# Neural-network predictions (not first-principles results)

formula	symmetry	system	functional	remark	result
rock salt-type NaF(110) with a Cu(001) overlayer	-	-	ML-r²SCAN+rVV10 with HSE06 band edges	-	Schottky barrier height for electrons 3.41 eV
Ba₆HfO₁₀Sn	P4/ncc, No. 130	-	ML-hybrid DFT (HSE06)	-	formation enthalpy -2.73 eV/atom
TiB on 4H-SiC(0001)	-	-	ML-DFT (r2SCAN)	-	interfacial energy 1.71 J m⁻²
Zn2GeSiP4	I-4	(101) surface	ML-r²SCAN+rVV10	-	specific surface energy 1.18 J m⁻²
La	P63/mmc	dilute Mn solute	ML-DFT (r2SCAN)	-	heat of solution with respect to the pure elemental solute 0.63 eV
MoSeS	R3m	Nb on Mo's site	ML-hybrid DFT (HSE06)	further charges may be stable	E(0/−) - E_VBM 0.07 eV
(110) Na₂O₁₃Ti₆ surface	C2/m, No. 12	from the bulk band edges	ML-hybrid DFT (HSE06)	-	ionisation energy 7.77 eV
Al₂Ni₃O₉W	P3̄m1, No. 164	-	ML-hybrid DFT (HSE06)	-	electronic contribution to the dielectric constant 4.54